ML-DFT-r2SCAN gives ZrLa$_2$C$_2$ (No. 12) a plasma energy ħω_p (r2SCAN) of 2.5 eV.

ML-DFT-r2SCAN gives ZnCrCo2Si2Rh2 (Cm) a plasma energy of 2.4 eV.

ML-DFT-r2SCAN predicts that Rh$_4$NiSc$_5$ (No. 123) has a plasma energy of 4.2 eV.

ML-DFT-r2SCAN gives Ir2Te5 (P1) a plasma energy of 1.2 eV.

ML-DFT-r2SCAN gives Pt$_{25}$Bi$_2$Sn$_3$Sr$_{30}$ (No. 25) a plasma energy of 1.7 eV.

ML-DFT-r2SCAN predicts that Cr$_3$W$_2$B (No. 194) has a plasma energy of 3.5 eV.

ML-DFT-r2SCAN predicts that Ni$_2$Mn (No. 12) has a plasma energy of 4.6 eV.

ML-DFT-r2SCAN predicts that Sc$_5$ZnSe$_4$ (No. 87) has a plasma energy of 2.6 eV.